Machine-learning estimates, not calculations

V3Sn(111) (Pm-3n)/CaF2(111) (Fm-3m) by ML-estimated r2SCAN+rVV10 (remark: this method failed a lab check: work of separation) → work of separation W_sep 1.46 J m⁻²
Nb3Ge(111) (Pm-3n)/Ti(0001) (P63/mmc) by ML-estimated r2SCAN+rVV10 → work of separation W_sep 4.05 J m⁻²
V(110) bonded to scheelite-structured PbWO4(101) by ML-estimated r2SCAN+rVV10 (remark: this method failed a lab check: a work of adhesion's change between two substrates) → work of separation W_sep 2.14 J m⁻²
P-6m2 NbN(10-12) on Fm-3m Rh(100) by ML-estimated r2SCAN+rVV10 → work of separation W_sep 5.15 J m⁻²
Pd2B(101) (Pnnm)/GaN(11-20) (P63mc) by ML-estimated r2SCAN+rVV10 (remark: this method failed a lab check: work of separation) → work of separation W_sep 1.79 J m⁻²
I41/amd Mo2N(001) on Fm-3m VN(100) by ML-estimated r2SCAN+rVV10 → work of separation W_sep 3.68 J m⁻²
RbLaO2(10-14) (R-3m)/Sr2ZnN2(001) (I4/mmm) by ML-estimated r2SCAN+rVV10 → work of separation W_sep 1.42 J m⁻²
Pm-3m ScAl3(100) on Cmce Ga(111) by ML-estimated r2SCAN+rVV10 → work of separation W_sep 2.01 J m⁻²
TiAl3(101) (I4/mmm)/MoTe2(001) (P21/m) by ML-estimated r2SCAN+rVV10 → work of separation W_sep 1.14 J m⁻²
Nb3Te4(10-10) (P63/m)/Sb2Te2Se(0001) (R-3m) by ML-estimated r2SCAN+rVV10 (remark: this method failed a lab check: work of separation) → work of separation W_sep 0.71 J m⁻²
Sr3P4(110) (Fdd2)/Sr2In2O5(100) (Ima2) by ML-estimated r2SCAN+rVV10 → work of separation W_sep 2.56 J m⁻²
Pnma ZrGe(001) on I4/m Ti5Te4(100) by ML-estimated r2SCAN+rVV10 → work of separation W_sep 1.05 J m⁻²